In place of calculations or measurements, all entries below give a machine-learned model's estimate of what the named method would yield. Some random noise has been added.

We report the estimated r2SCAN work of separation (relaxed separated slabs minus the joined interface, per unit area, with the impurity on its preferred side) for the K(110)/Si-ended La2SiO5(010) (X1 oxyorthosilicate structure) boundary decorated with 9.7 atoms of Cl per square nanometre (remark: not checked against measurements) as about 0.7 J/m2.
The estimated r2SCAN functional places the interfacial work of separation for the Ta(110)/AlN(11-20) (wurtzite structure) interface after the addition of 7.5 atoms/nm² of S (remark: not checked against measurements) at 0.26 J/m2.
Using estimated r2SCAN+rVV10, we find that the film-substrate work of separation (including relaxation, with the impurity remaining on the surface where it is more stable) for the Sn(100)/Ti-ended Ti2GaC(0001) (211 MAX structure) stack with an amount of F equivalent to 1.00 ML between the layers (remark: this method has passed no lab check, and failed one on pairs that react) is 0.4 J/m².
Method: estimated r2SCAN; property: relaxed separation work; structure: the CoAl(110)/WSi-ended W5Si3-type W5Si3(110) junction incorporating S at a dose of 2.2e14 cm^-2 (remark: not checked against measurements); value: 2.64 J/m2.
For a film of Rh(001) on HfO2(100) (polar orthorhombic hafnia structure) with 10.9 Cl atoms per square nanometre at the interface (remark: not checked against measurements), we find the estimated r2SCAN interfacial work of separation to be about 0.4 J/m².
